Mo(110) on PbWO4(101) (scheelite structure) by ML-r2SCAN+rVV10 with HSE06 band edges => Schottky barrier to the conduction band 1.41 eV